These calculated values have been blurred a little, so none is exact.

Result for the O-C pair (O_i–C_Al) in α-alumina, approximate r²SCAN level, (+/−) thermodynamic transition level above the valence band edge: 2.20 eV.
Evaluating the (0/2−) thermodynamic transition level below the conduction band edge for the Ga-Al pair (Ga_Zr–Al_Zr) in monoclinic zirconia with approximate HSE gives about 3.72 eV.
We report the approximate HSE impurity transfer energy from bulk InP to bulk In0.5Al0.5As for N in place of As or P at the interface of In0.5Al0.5As on InP(001) (1.43×10¹⁴ per cm²) as about -0.62 eV.
Approximate r2SCAN (Ansatz, relaxing) grain boundary segregation energy per defect for a Σ3(112) grain boundary in Cu with C in hole 1 and C in hole 3 and its roomy atom taken out and its tight atom taken out: about -0.49 eV.
If approximate r²SCAN is used for the Li-F pair (Li_Be–F_O) in bromellite (beryllium oxide), the resulting lowest energy found at a separation of 2.72 Å relative to the nearest-neighbor pair (charge state 0) is 0.64 eV.
For the band offset CBM(AlAs) − CBM(GaAs) of the junction between the AlAs layer and the underlying (001)-oriented GaAs, approximate r²SCAN yields about 0.35 eV.
Going by approximate r²SCAN, the single-vacancy formation energy for vacancy-mediated In diffusion on the Al sublattice in Al (aluminum) (Fm-3m, fcc) should be about 0.53 eV.
For the metastable (3+/2+) thermodynamic transition level below the conduction band edge of an oxygen divacancy (v_O–v_O) in cubic indium oxide, approximate HSE yields 1.4 eV.
Based on approximate r2SCAN+rVV10 with HSE06 band edges, the band offset VBM(HfNCl) − VBM(PbI2) for 1L-PbI2/1L-HfNCl (remark: this method failed a lab check: barrier for holes) is estimated at about -0.85 eV.
Approximate LDA (VASP, on a learned potential's structure) grain boundary segregation energy per defect for a Σ3(111) grain boundary in Ir with O in hole 2: -1.83 eV.
Property: binding energy Eb (positive if bound) for neutral pair from neutral constituents; system: the S-In pair (S_Ge–In_Ge) in alpha-germanium; approximate HSE value: about 1.74 eV.
For form II of the copper Σ = 19 (331) grain boundary with oxygen occupying interstice 2, the approximate r²SCAN grain boundary segregation energy per defect is -1.2 eV.
Entry for the trigonal Te(10-10)/cubic KBr(100) heterojunction: approximate r2SCAN+rVV10 with HSE06 band edges band offset VBM(Te) − VBM(KBr) = 2.56 eV.
Approximate HSE | the Ti-Li pair (Ti_Mg–Li_Mg) in rock-salt magnesium oxide | binding energy Eb (positive if bound) for neutral pair from neutral constituents | about 4.90 eV
With the approximate r2SCAN with HSE06 band edges functional, the electron barrier height for a HfOs contact on InGaP2(001) (remark: this method failed its lab check) works out to 0.4 eV.
